ML-DFT-HSE06 predicts that the (110) surface of As2Ca2SeSr2 [No. 139] (from the bulk band edges) has an ionization potential of 3.0 eV.

ML-HSE06 + SOC gives the Al0.6875Ga0.3125As/In0.625Al0.375As0.125P0.875 interface on a (110) Ge substrate (remark: this method failed a lab check) a hole barrier from the first layer into the second layer of 0.1 eV.